Predictions of a model fitted to DFT for possibly hypothetical materials

Formula, Theory, Remark, Work of adhesion Wad for rigid separation [J/m²]
"Ga3Ti electrode on a-Al2O3, interfacial oxygen 2 nm⁻²", ML-r2SCAN meta-GGA, a learned potential made the glass, 1.58
"crystalline TiNbC2 electrode on a-ZrO2, interfacial oxygen 7 nm⁻²", ML-r2SCAN meta-GGA, a learned potential made the glass, 3.21
Be3Tl electrode on a-HfO2, ML-r2SCAN meta-GGA, a learned potential made the glass, 2.51
Pt3Al on amorphous SiO2, ML-r2SCAN meta-GGA, a learned potential made the glass, 0.49
InW electrode on a-SiO2, ML-r2SCAN meta-GGA, a learned potential made the glass, 0.07
Be3Sn electrode on a-ZrO2, ML-r2SCAN meta-GGA, a learned potential made the glass, 2.55
Ti3Si on amorphous Al2O3, ML-r2SCAN meta-GGA, a learned potential made the glass, 2.84
largely disordered BeTa electrode on a-HfO2, ML-r2SCAN meta-GGA, a learned potential made the glass, 3.67
Fe3Si on amorphous Al2O3 with 2 O/nm² between them, ML-r2SCAN meta-GGA, a learned potential made the glass, 1.90
Cd3Si electrode on a-SiO2, ML-r2SCAN meta-GGA, a learned potential made the glass, 0.21
"In3Mn electrode on a-HfO2, interfacial oxygen 4.5 nm⁻²", ML-r2SCAN meta-GGA, a learned potential made the glass, 2.27
"Ta3Y electrode on a-ZrO2, interfacial oxygen 2 nm⁻²", ML-r2SCAN meta-GGA, a learned potential made the glass, 4.00
Mo3Rh electrode on a-HfSiO4, ML-r2SCAN meta-GGA, a learned potential made the glass, 1.60
"VCu electrode on a-ZrO2, interfacial oxygen 4.5 nm⁻²", ML-r2SCAN meta-GGA, a learned potential made the glass, 3.13
largely disordered Re3Y electrode on a-HfO2, ML-r2SCAN meta-GGA, a learned potential made the glass, 4.04
Nb3La on amorphous ZrO2, ML-r2SCAN meta-GGA, a learned potential made the glass, 3.05